Approximate values from a learned model for known or invented materials (not calculations)

## AlxGa1−xP (x = 0.5625)/AlxGa1−xP (x = 0.3125) heterojunction (substrate: GaP(001))
ML-HSE06 + SOC results
remark: this method failed a lab check
CBO (Al0.3125Ga0.6875P − Al0.5625Ga0.4375P): 0.16 eV

## Sn2OBrF (Cmme)
ML-r²SCAN+U results
ΔH_f: -1.58 eV per atom

## Mg2AsN3 (P63)
ML-r2SCAN results
ε(0): 8.4

## Ta2Si/AlGaAs2(110) stack
ML-r2SCAN results
interfacial energy: 1.47 J m⁻²

## Pt(111)/1L-ZrSe3 contact
ML-r²SCAN+rVV10 with HSE06 band edges results
remark: this method failed a lab check
n-type Schottky barrier: 0.33 eV

## C9H12N2O5 (P21)
ML-HSE06, on the structure from r²SCAN+U results
ε_∞ (HSE06): 2.60

## Na2LiMgBr6 (P1)
ML-r²SCAN+U+rVV10 results
average electron effective mass: 8.5 mₑ

## Li3Ta5Zr3Fe3Co5Si8 (R3m)
ML-r2SCAN results
shear modulus G: 118 GPa

## La6Y6Th3Mg2Sn (Amm2)
ML-r2SCAN results
bare plasma frequency ω_pl: 1.93 eV

## Sc3Mn3In2N2 (P3m1)
ML-r2SCAN results
remark: without LO-TO splitting
highest optical phonon frequency at Γ: 524 cm^-1

## Mn2Co25 (P-4n2), V_Co⁰, Co-rich
ML-r2SCAN results
E_form: 1.41 eV

## (001) Zr11C8 surface (P2/m)
ML-RPBE results
RPBE adsorption energy of H: -1.24 eV